Surrogate-model predictions

Diffusing Mn interstitials [0] in germanium was studied in ML-estimated r2SCAN, where its long-range migration barrier equals 0.32 eV. Mobile interstitial Lu, q = +1 in silicon was studied in ML-HSE06, where its kinetic barrier to long-range diffusion equals 1.75 eV. Within surrogate HSE06, Al in interstitial configuration, q = -1 in SiO2 (space group P3221) (α-quartz) is found to have a migration barrier of 1.31 eV. Within ML-predicted r2SCAN, Ru(i) in charge state +1 in monoclinic HfO2 is found to have a diffusion barrier of 3.13 eV. Within ML-r2SCAN, the -2 state of Se_i in monoclinic ZrO2 is found to have a migration barrier of 2.08 eV. Interstitial Cr, q = +2 in TiO2 (rutile) was studied in ML-r2SCAN, where its migration barrier equals 1.43 eV. The +2 state of interstitial Sr atoms in zinc-blende ZnTe was studied in ML-r2SCAN, where its migration enthalpy equals 1.23 eV. Ti_Ga + V_Ga complex in the -4 charge state in GaSb (space group F-43m) (zinc-blende) was studied in ML-r2SCAN, where its energy barrier for diffusion (excluding formation) equals 1.9 eV. Within ML-estimated r2SCAN, Mo hopping via vacancies in TaN (space group P-6m2) (WC-type, on N's site, paired with a vacancy of N) is found to have an activation energy for migration of 4.84 eV. Migration of interstitial molybdenum in SiC (space group P63mc) (4H, charge +4) was studied in ML-estimated r2SCAN, where its kinetic barrier to long-range diffusion equals 2.69 eV. Within surrogate r2SCAN, Al hopping via vacancies in TiSi2 (space group Fddd) (C54, on Si's site, paired with a vacancy of Si) is found to have a long-range migration barrier of 1.04 eV. Within ML-estimated r2SCAN, S in interstitial configuration [0] in HfSiO4 (space group I41/amd) (zircon-type) is found to have a migration enthalpy of 0.51 eV. Diffusing I interstitials [-1] in GeO2 (α-quartz) was studied in estimated HSE06, where its diffusion barrier equals 0.38 eV. Within estimated HSE06, Se_N bound to a nearest-neighbour N vacancy in charge state 0 in BN (space group P63/mmc) (hexagonal) is found to have a migration enthalpy of 5.97 eV. Within ML-estimated r2SCAN, the interstitial Sb atom in the +1 charge state in WSe2 (bulk 2H) is found to have a migration barrier of 1.11 eV. N interstitial carrying total charge +1 in Al2O3 (space group R-3c) (corundum) was studied in ML-estimated r2SCAN, where its migration barrier equals 2.7 eV. Within ML-predicted r2SCAN, the 0 state of Be interstitial in zinc-blende BAs is found to have a rate-limiting migration barrier of 1.04 eV. N on As moving with a neighbouring V_As with charge +3 in AlAs (space group F-43m) (zinc-blende) was studied in estimated r2SCAN, where its migration barrier equals 2.15 eV. Within surrogate r2SCAN, migration of interstitial S in ZnO (space group P63mc) (wurtzite, charge -2) is found to have a migration enthalpy of 1.12 eV. Interstitial P atoms [+1] in In2O3 (space group Ia-3) (bixbyite) was studied in surrogate HSE06, where its rate-limiting migration barrier equals 1.56 eV. Mg substituting Si and migrating via a Si vacancy in fluorite-type CoSi2 was studied in ML-predicted r2SCAN, where its migration barrier equals 2.02 eV. P on the O site paired with a O vacancy in charge state -1 in SrTiO3 (space group I4/mcm) (tetragonal) was studied in estimated HSE06, where its energy barrier for diffusion (excluding formation) equals 2.28 eV. Within surrogate HSE06, the Pt interstitial [+2] in YOF (space group R-3m) (rhombohedral) is found to have a migration barrier of 2.07 eV. Sn migration by the interstitial mechanism in CaF2 (space group Fm-3m) (fluorite-type, charge 0) was studied in ML-HSE06, where its diffusion barrier equals 0.84 eV.